# Output of a DFT surrogate for possibly hypothetical materials

According to ML-r2SCAN, crystalline Pd deposited on a-Al<sub>2</sub>O<sub>3</sub> (remark: a learned potential made the glass; this method failed a lab check) has an EWF of 5.33 eV.
According to ML-r2SCAN, crystalline Mo<sub>3</sub>NbC<sub>4</sub> deposited on a-HfO<sub>2</sub> (remark: a learned potential made the glass; this method failed a lab check) has an EWF of 4.31 eV.
At the ML-r2SCAN level, CoHf deposited on a-HfSiO<sub>4</sub> (remark: a learned potential made the glass; this method failed a lab check) shows an EWF of 3.98 eV.
At the ML-r2SCAN level, crystalline AlNbC<sub>2</sub> deposited on a-Al<sub>2</sub>O<sub>3</sub>, with 7 interfacial O atoms per nm² (remark: a learned potential made the glass; this method failed a lab check) shows an EWF of 4.49 eV.
At the ML-r2SCAN level, crystalline Tl deposited on a-Al<sub>2</sub>O<sub>3</sub> (remark: a learned potential made the glass; this method failed a lab check) shows an EWF of 3.78 eV.
According to ML-r2SCAN, crystalline OsTa on amorphous HfO2 (remark: a learned potential made the glass; this method failed a lab check) has an EWF of 4.11 eV.
According to ML-r2SCAN, Mn<sub>3</sub>Pb deposited on a-SiO<sub>2</sub> (remark: a learned potential made the glass; this method failed a lab check) has an EWF of 4.28 eV.
At the ML-r2SCAN level, HfV deposited on a-Al<sub>2</sub>O<sub>3</sub> (remark: a learned potential made the glass; this method failed a lab check) shows an EWF of 3.60 eV.
At the ML-r2SCAN level, CdZr deposited on a-ZrO<sub>2</sub> (remark: a learned potential made the glass; this method failed a lab check) shows an EWF of 3.70 eV.
At the ML-r2SCAN level, V3Sn on amorphous Al2O3 (remark: a learned potential made the glass; this method failed a lab check) shows an EWF of 4.17 eV.
According to ML-r2SCAN, crystalline PtZr deposited on a-HfSiO<sub>4</sub>, with 2 interfacial O atoms per nm² (remark: a learned potential made the glass; this method failed a lab check) has an EWF of 4.15 eV.
At the ML-r2SCAN level, crystalline Cr<sub>3</sub>Nb deposited on a-HfO<sub>2</sub> (remark: a learned potential made the glass; this method failed a lab check) shows an EWF of 3.86 eV.
At the ML-r2SCAN level, HfIn on amorphous ZrO2 (remark: a learned potential made the glass; this method failed a lab check) shows an EWF of 3.78 eV.
At the ML-r2SCAN level, crystalline VWC<sub>2</sub> deposited on a-Al<sub>2</sub>O<sub>3</sub> (remark: a learned potential made the glass; this method failed a lab check) shows an EWF of 4.27 eV.
According to ML-r2SCAN, Pt<sub>3</sub>Co deposited on a-Al<sub>2</sub>O<sub>3</sub>, with 4.5 interfacial O atoms per nm² (remark: a learned potential made the glass; this method failed a lab check) has an EWF of 6.12 eV.
According to ML-r2SCAN, largely disordered PtZr deposited on a-Al<sub>2</sub>O<sub>3</sub>, with 4.5 interfacial O atoms per nm² (remark: a learned potential made the glass; this method failed a lab check) has an EWF of 3.96 eV.